Neural-network predictions for materials that may not exist (not calculations).

Calculations on the Cd(0001)/thortveitite-type Y$_{2}$Si$_{2}$O$_{7}$(110) interface with ML-r2SCAN+rVV10 with HSE06 band edges yield an n-SBH of 2.41 eV.
With ML-r2SCAN+rVV10 with HSE06 band edges, we obtain for the Re(0001)/zircon-type ZrSiO$_{4}$(101) interface an n-SBH of 2.80 eV.
With ML-r2SCAN+rVV10 with HSE06 band edges, we obtain for the TiAl(101)/fluorite-type PbF$_{2}$(111) interface an n-SBH of 1.94 eV.
Calculations on the CuPd(110)/Sr-terminated orthorhombic perovskite-type SrHfO$_{3}$(010) interface with ML-r2SCAN+rVV10 with HSE06 band edges yield an n-SBH of 3.03 eV.